Calculated results with some random noise added

Q: What does approximate HSE06 give for the B_Si-Be_Si complex in 4H-SiC (P63mc)?
A: The reaction energy gain for B_Si(-1) + Be_Si(-1) → B_Si–Be_Si(-2) is 0.06 eV.

Task: estimate the approximate HSE06 result for a F atom occupying an O site paired with a missing Al atom in alpha-Al2O3 (remark: the host may rearrange around F_O–v_Al(+2); the host may rearrange around v_Al(+1); v_Al can rearrange into a lower defect).
Answer: energy lowering upon pairing, F_O(+1) + v_Al(+1) → F_O–v_Al(+2) 0.45 eV

Q: What does approximate HSE06 give for the Ba_Hf-F_O pair in monoclinic HfO2?
A: The Fermi-level-dependent binding energy at mid-gap is 1.36 eV.

Task: estimate the approximate HSE06 result for La on Zr's site next to Nb on Zr's site in monoclinic ZrO2 (remark: the host may rearrange around La_Zr–Nb_Zr(+2)).
Answer: E_C − ε(+2/+1) 4.85 eV

Task: estimate the approximate HSE06 result for a nearest-neighbor pair of a vacancy on the gallium site and carbon in place of one nitrogen atom in wurtzite GaN (remark: C_N–v_Ga(+2) can rearrange into a lower defect; C_N–v_Ga(0) can rearrange into a lower defect; C_N–v_Ga can rearrange into a lower defect).
Answer: E(+2/0) − E_VBM 2.12 eV

Q: What does approximate HSE06 give for Ge on Al's site next to interstitial H in w-AlN?
A: The fixed-charge binding energy (q = +2) is -0.56 eV.

Q: What does approximate HSE06 give for La on Zr's site next to Ti on Hf's site in Hf0.5Zr0.5O2 in hafnia's polar orthorhombic form, with Hf and Zr in alternate (001) planes?
A: The binding energy associated with La_Zr(-1) + Ti_Hf(0) → La_Zr–Ti_Hf(-1) is 0.4 eV.

Q: What does approximate HSE06 give for As on Si's site next to F on O's site in α-quartz SiO2 (remark: the host may rearrange around F_O(0))?
A: The binding energy for all-neutral constituents is 4.91 eV.

Task: estimate the approximate HSE06 result for a complex of a vacant O site and the O monovacancy at nearest-neighbour separation in rock-salt MgO.
Answer: binding energy (positive if they attract) (v_O(+2) + v_O(+2) → v_O–v_O(+4)) -1.39 eV

Q: What does approximate r2SCAN give for Zr in interstitial configuration, q = +2 in zinc-blende GaAs (unpaired electrons: 2) (remark: The search reached its limit of time before it had tried every likely hop, so a lower path is likelier than usual; If the spin changes on the way, to 0 unpaired electrons, the barrier in r2SCAN could be as low as 1.20 eV; If the spin changes on the way, to 0 unpaired electrons, the barrier in HSE06 could be as low as 1.32 eV)?
A: The migration energy (in all three dimensions) is 1.15 eV.

Task: estimate the approximate HSE06 result for substitutional B on the N site with a single Al atom replacing B as its nearest neighbour in bulk hexagonal BN (remark: Al_B–B_N(+3) may not be converged).
Answer: ε(+3/+2) − E_V 0.93 eV

Task: estimate the approximate HSE06 result for the Sn_Si substitutional defect and Se on the Si sublattice side by side in diamond cubic Si (Fd-3m).
Answer: binding energy associated with Se_Si(+1) + Sn_Si(0) → Se_Si–Sn_Si(+1) 0.24 eV

Task: estimate the approximate HSE06 result for In vacancy in zinc-blende InP (remark: v_In can rearrange into a lower defect).
Answer: ε(-2/-3) − E_V 0.24 eV

Q: What does approximate HSE06 give for a complex of C replacing an As atom and substitutional C on the As sublattice in zinc-blende BAs?
A: The 0/-2 thermodynamic level (from VBM) is 0.42 eV.

Q: What does approximate HSE06 give for a single S vacancy as a nearest neighbour of a single Zn vacancy in zinc-blende ZnS (remark: the host may rearrange around v_S–v_Zn(+2))?
A: The thermodynamic charge transition level (+2/0) from the valence band is -0.22 eV.

Task: estimate the approximate HSE06 result for a complex of aluminum at a silicon site and lanthanum in place of one hafnium atom in hafnon (HfSiO4) (remark: Al_Si–La_Hf can rearrange into a lower defect).
Answer: binding energy (positive if they attract) (Fermi level at the valence band's top) -0.25 eV